Properties predicted by machine learning for materials that may not exist (not calculations)

tetragonal In4GeSb2Se in I-42m, no. 121 by ML-r2SCAN, averaged at 300 K, over all directions => mean hole mass 0.42 mₑ
cubic Rb2PbBr6 in Fm-3m, no. 225 by ML-r2SCAN+rVV10 => hole mass 1.49 m_e
NaGa3SnBi2Se9 in Cm by ML-r2SCAN+rVV10 => hole mass 1.30 m_e
trigonal K8SeBr4O5 in P-3, no. 147 by ML-r2SCAN+rVV10, averaged at 300 K => mean hole mass 18.8 mₑ
monoclinic H21C26N9O12 in P21, no. 4 by ML-r2SCAN+rVV10 => hole mass 11.1 m_e
Ni2PdO4 in Cmmm by ML-r2SCAN+U => hole mass 1.85 m_e
MgAl3Fe3Ag6S13 in I-42m by ML-r2SCAN => hole mass 2.07 m_e
Rb2KTlBr4 in P321 by ML-r2SCAN+rVV10 => hole mass 2.94 m_e
monoclinic V5Cr3Fe2Sn5O30 in Cm, no. 8 by ML-r2SCAN+U => hole mass 10.8 m_e
TeI4 in Pbca by ML-r2SCAN+rVV10 => hole mass 1.78 m_e
monoclinic LaAgMgTe3 in P21/m, no. 11 by ML-HSE06 with spin-orbit coupling where it matters, averaged at 300 K, over all directions => mean hole mass in HSE06 0.50 mₑ
rhombohedral BeAlBiTe in R3m, no. 160 by ML-HSE06 with spin–orbit coupling => hole mass 0.255 m_e
orthorhombic Rb2TiBi2 in Ibam, no. 72 by ML-r2SCAN+rVV10 => hole mass 0.54 m_e
triclinic Rb2Ca2TeH8 in P-1, no. 2 by ML-r2SCAN => hole mass 2.59 m_e
Na2SiBr4 in Cm by ML-HSE06 with spin-orbit coupling where it matters, averaged at 300 K, over all directions => mean hole mass in HSE06 1.22 mₑ
orthorhombic Cs2SrBr3Cl in Immm, no. 71 by ML-r2SCAN+rVV10 => hole mass 3.5 m_e